Estimates only: a machine-learned model predicted what each named method would give, and no value below is a calculation or measurement. Some random noise has been added.

For reference, the ML-predicted DFT-HSE06 pairing energy (neutral defects, positive if bound) for a Te-on-O substitution adjacent to a N-on-O substitution in ordered Hf₀.₅Zr₀.₅O₂ (Pc, alloy with ordered site occupancy) is 1.2 eV.
ML-predicted DFT-r2SCAN bulk-to-interface segregation energy for substitutional Sn on the Si site at the boundary between SiGe(110) and a film of TiSi (FeB type) (remark: an idealized interface): about -0.55 eV.
This section concerns the vacancy-dopant cluster Si2NV in diamond-cubic Ge (Fd-3m) (remark: all defects neutral), whose total binding energy in ML-predicted DFT-HSE06 is about 1.2 eV.
When the nickel-platinum pair (Ni_Si–Pt_i) in Si is treated with ML-predicted DFT-HSE06, the Eb for neutral defects (positive if bound) is 2.07 eV.
[ML-predicted DFT-r2SCAN] The best-site segregation energy for one N atom in an interstitial position at the Si(001) face beneath a layer of Pt3Sn (remark: an idealized interface) is -2.2 eV.
